Estimates, from a fitted model

# ML-estimated band gap [eV]; ML-estimated compression modulus [GPa]; ML-estimated volume per atom [Å³]; ML-estimated Young's modulus E [GPa]; ML-estimated static dielectric constant
AlFeLa3Se7 (P63), 1.4 53 25 61 16
ZnHg3(SeBr2)2, 2.2 21.7 30 25 13
Li15Si26, 0.80 63 16.4 110 19
PtBr4, 1.3 16.3 28 22 5.5
NaKO, 3.4 40.5 17.1 51 10
H2Se6S13, 2.3 10.7 24 16 7.4
Pt2MnF12, 2.0 26.4 12.7 43 4.8
YNaK2Cl6, 6.6 19.4 28 26 6.8